Estimated by a model fitted to DFT

Crystal; Method; Remark; Interface separation energy [J/m²]
film of cubic TaC (100) on rhombohedral RbYS2 (10-11); ML-predicted r2SCAN+rVV10; this method failed a lab check: work of separation; 0.42
film of orthorhombic AlO2H (100) on tetragonal AuBr (001); ML-predicted r2SCAN+rVV10; -; 0.23
P-3m1 Sb2Te(0001) on P63/mmc Hf(10-11); ML-predicted r2SCAN+rVV10; -; 2.33
Fm-3m Ir(111) on R-3m B13C2(01-15); ML-predicted r2SCAN+rVV10; -; 4.53
film of cubic FeSi (100) on cubic GaSb (100); ML-predicted r2SCAN+rVV10; -; 2.26
film of cubic ScSb (100) on rhombohedral TlBiS2 (0001); ML-predicted r2SCAN+rVV10; this method failed a lab check: work of separation; 0.37
film of tetragonal IrO2 (101) on trigonal Mg3Sb2 (10-11); ML-predicted r2SCAN+rVV10; this method failed a lab check: work of separation; 2.4
film of cubic Th (100) on cubic Mo (100); ML-predicted r2SCAN+rVV10; -; 3.87
film of tetragonal Pd4Se (001) on tetragonal Ta2B (001); ML-predicted r2SCAN+rVV10; -; 4.9
film of hexagonal WN (0001) on hexagonal WC (10-10); ML-predicted r2SCAN+rVV10; -; 6.28
Pm-3m HfIr3(100) on P21/c XeF4(10-2); ML-predicted r2SCAN+rVV10; this method failed a lab check: work of separation; 5.22
Pm-3m Pd3Sn(111) on Pm-3m ScAl3(110); ML-predicted r2SCAN+rVV10; -; 2.99
film of trigonal PdTe2 (0001) on cubic BeTe (111)A; ML-predicted r2SCAN+rVV10; this method failed a lab check: work of separation; 0.61
film of tetragonal Bi2O2Se (112) on hexagonal Li3As (10-11); ML-predicted r2SCAN+rVV10; -; 1.25
film of cubic LaH2 (110) on orthorhombic InS (010); ML-predicted r2SCAN+rVV10; this method failed a lab check: work of separation; 2.21
C2/m NbAs2(10-1) on P-3m1 HfTe2(0001); ML-predicted r2SCAN+rVV10; -; 0.36